1. Li₉Zn₁₃Ni₈Ag₃ (R3m, No. 160), (Zn_Ag + Ag_Zn) defect complex, charge: 0: ML-DFT (r2SCAN) energy to exchange two nearby atoms -0.18 eV
2. SrAu₂O₄ (I4₁/a, No. 88), (Sr_Au + Au_Sr) defect complex, charge: 0: ML-DFT (r2SCAN) energy to exchange two nearby atoms 4.31 eV
3. Bi2HgS4 (C2/m), Bi and S on each other's sites, charge: 0: ML-DFT (r2SCAN) energy to exchange two nearby atoms 2.33 eV
4. La₅Zn₂Al₃ (Cmcm, No. 63), (Al_Zn + Zn_Al) defect complex, charge: 0: ML-DFT (r2SCAN) energy to exchange two nearby atoms 0.07 eV